# Estimates from a network trained on simulations for real and hypothetical materials (not simulated directly)

orthorhombic zinc monoarsenide, silicon substitutional on arsenic, defect formation energy minimized over growth conditions
functional: ML-r2SCAN with HSE06 band edges
remark: further charges may be stable
ΔEf(q = 0) with the Fermi energy at the VBM: 1.46 eV

Sc8CuTe3S3 (R-3m)
functional: ML-r²SCAN
imaginary dielectric function ε2 (interband only) at 1.5 eV: 13.1

NbF5 (niobium pentafluoride) (P-42m)
functional: ML-r2SCAN + spin-orbit coupling
SOC-induced valence-band spin splitting: 0.06 meV

CaCdO4Pb (Cm)
functional: ML-r²SCAN
estimated smallest same-k valence-to-conduction gap with SOC: 1.22 eV

B2CuHfO6 (R-3)
functional: ML-r²SCAN
E: 179 GPa

GdIrMn (Pnma)
functional: ML-r²SCAN
longitudinal sound velocity vL: 3.81 km s⁻¹

IrPd2Y3Zn3 (P-62m)
functional: ML-r²SCAN
figure of merit ρ0λ: 17.2 ×10⁻¹⁶ Ω m²

BaVO3F (Pnma)
functional: ML-r²SCAN
glass limit of κ_lat: 0.92 W/(m K)

Cu4GaHf7NbNi (I-4m2)
functional: ML-r²SCAN
Debye characteristic temperature: 259 K

Sb3Te4 (C2/m)
functional: ML-r2SCAN+rVV10
largest principal plasma frequency: 4.29 eV

B4Fe2Ta (Immm)
functional: ML-r²SCAN
S-wave velocity VS: 4.67 km s⁻¹

SiO2 (silica) (Ibam), oxygen vacancy
functional: ML-HSE
remark: further charges may be stable
(+/0) CTL below the CBM: 5.25 eV